Estimates for ideal, clean interfaces

| compound | functional | remark | work of separation [J m⁻²] |
|---|---|---|---|
| film of tetragonal MgH2(110) on trigonal BaSb2O6(11-20) | surrogate r²SCAN+rVV10 | - | 1.16 |
| P-62m TaN(11-20) on Pbcn FeAl3Si2(100) | surrogate r²SCAN+rVV10 | - | 2.17 |
| Fm-3m Co(110) on Pm-3n Nb3Sn(110) | surrogate r²SCAN+rVV10 | - | 4.68 |
| film of tetragonal HgCdTe2(001) [zincblende (100)] on trirutile MgSb2O6(001) | surrogate r²SCAN+rVV10 | - | 0.57 |
| film of fcc Au(111) on β-W(100) | surrogate r²SCAN+rVV10 | - | 3.96 |
| film of fcc Pd(111) on tetragonal Mo5Ge3(110) | surrogate r²SCAN+rVV10 | - | 4.44 |
| film of cubic FeNi3(100) on cubic ThN(100) | surrogate r²SCAN+rVV10 | - | 2.97 |
| film of tetragonal YSi2(001) on tetragonal Nb5Te4(110) | surrogate r²SCAN+rVV10 | - | 0.99 |
| film of MAX-phase V2GaC(10-10) on bcc V(110) | surrogate r²SCAN+rVV10 | - | 3.99 |
| film of CsCl-type TbZn(110) on cubic KTaO3(110) | surrogate r²SCAN+rVV10 | this method failed a lab check: work of separation | 1.71 |
| film of A-type Nd2O3(0001) on tetragonal Ga2Te5(100) | surrogate r²SCAN+rVV10 | - | 0.42 |
| film of fcc Ac(100) on tetragonal BaSrTi2O6(110) [perovskite (100)] | surrogate r²SCAN+rVV10 | this method failed a lab check: work of separation | 2.85 |